These calculated values have been blurred a little, so none is exact

We ran approximate HSE on Mg on the Hf site next to Ta on the Hf site in monoclinic HfO2 and found that its (-2/-3) triple acceptor level above the valence band is 5.77 eV. We ran approximate HSE on Be on the Ga site next to C on the O site in monoclinic Ga2O3 (remark: Be_Ga–C_O(+5) has rearranged away from the named sites; Be_Ga–C_O(+5) may not be converged) and found that its (+5/+3) transition level above the valence band is 1.81 eV. When C on the O site in α-Al2O3 is calculated with approximate HSE, the (+3/+2) triple donor level above the valence band is 2.03 eV.